Estimates, from a fitted model

For each compound: ML-estimated thermal conductivity [W/(cm K)]; ML-estimated fusion temperature [K]; ML-estimated bulk modulus [GPa]; ML-estimated volume per atom [Å³]
SrGa₂SnSe₆ is 0.0065, 1100, 35.3, 26.9
RuFeSb is 0.110, 1500, 155, 16.42
Nb₂PdS₆ (space group C2/m, monoclinic) is 0.126, 1400, 51, 18.97
NaGd(WO₄)₂ is 0.0293, 1500, 107, 12.81
Ca₂BiClO₄ is 0.0204, 1400, 54, 16.77
copper stannate is 0.072, 1700, 90, 11.75
Ta₃Si is 0.125, 2600, 210, 16.65
Cd2As is 0.0170, 870, 58, 23.9
Rb₂ErLuSc₃F₁₇ is 0.0170, 1200, 59, 14.87
Fe₁.₉Mg₀.₁SiO₄ is 0.0296, 1600, 143, 10.82
K₃AgSe₂ is 0.0131, 990, 18.8, 34.9
Cs3TlCr3FeS8 is 0.0082, 1200, 33.3, 25.8
EuOBiS₂ is 0.0155, 1400, 72, 21.3
Er₂Sc₂Lu₂Si₆O₂₁ is 0.0451, 2100, 166, 12.34
NdSn₄P₁₂ is 0.0428, 1000, 51, 21.1
CdFe₄O₇ is 0.063, 1600, 183, 11.22
NdInS₃ is 0.0114, 1400, 76, 22.2
Zr0.9Ti0.1CoSb is 0.119, 1900, 134, 18.46
BaSe₃O₁₀ is 0.0149, 710, 31.1, 15.25
P₇SiAg₃ is 0.0160, 1100, 72, 19.04
Re₃Se₄I (space group P1̄, triclinic) is 0.0131, 1200, 23.7, 24.9
TaGeAs is 0.095, 1800, 164, 16.73
CaSmTeO is 0.0227, 2000, 62, 23.2
Ca₃Ir₂O₇ is 0.0476, 1800, 156, 12.19